ML-r2SCAN+rVV10 predicts that GaC$_{3}$N$_{5}$ [Pmmn, no. 59] has a formation energy from the elements of 0.06 eV atom⁻¹.
ML-r2SCAN predicts that La$_{6}$TiZnIr$_{3}$Pt$_{2}$ [I$\bar{4}$m2, no. 119] has a formation energy from the elements of -0.81 eV atom⁻¹.
ML-r2SCAN predicts that Ti2RuB2 [P4/mbm] has a formation energy from the elements of -0.92 eV atom⁻¹.
ML-r2SCAN+rVV10 gives In$_{3}$N$_{2}$ [R$\bar{3}$m, no. 166] a formation energy from the elements of 0.03 eV atom⁻¹.
ML-r2SCAN gives ordered In$_{0.4}$Ga$_{0.6}$As [P2$_{1}$2$_{1}$2, no. 18] a formation energy from the elements of -0.39 eV atom⁻¹.
ML-r2SCAN+U gives PdRh$_{3}$Mo$_{2}$O$_{12}$ [Cmm2, no. 35] a formation energy from the elements of -1.35 eV atom⁻¹.
ML-r2SCAN gives BaCdYNbO$_{6}$ [P222, no. 16] a formation energy from the elements of -2.96 eV atom⁻¹.
ML-r2SCAN gives Cu$_{7}$AgSbMo$_{2}$Pd$_{8}$ [C2/m, no. 12] a formation energy from the elements of -0.06 eV atom⁻¹.
ML-r2SCAN+D4 gives LaScSb$_{6}$Te$_{12}$ [R$\bar{3}$m, no. 166] a formation energy from the elements of -0.49 eV atom⁻¹.
ML-r2SCAN predicts that Cu$_{2}$RuO$_{3}$ [Pnna, no. 52] has a formation energy from the elements of -0.74 eV atom⁻¹.
ML-HSE06+D3 predicts that SrNaCuSiS4 [I-4] has a formation energy from the elements of -1.27 eV atom⁻¹.
ML-optB86b-vdW predicts that Tm$_{4}$HgS$_{2}$ [Cmcm, no. 63] has a formation energy from the elements of -1.44 eV atom⁻¹.
ML-r2SCAN gives Rb2PaTaO6 [P4mm] a formation energy from the elements of -3.12 eV atom⁻¹.
ML-r2SCAN gives Tb$_{4}$Dy$_{2}$Pu$_{3}$O$_{15}$ [P4$_{2}$/m, no. 84] a formation energy from the elements of -3.74 eV atom⁻¹.
ML-r2SCAN gives ScSe$_{2}$ [Pnnm, no. 58] a formation energy from the elements of -1.54 eV atom⁻¹.
ML-r2SCAN predicts that LaCoGe2 [Immm] has a formation energy from the elements of -0.59 eV atom⁻¹.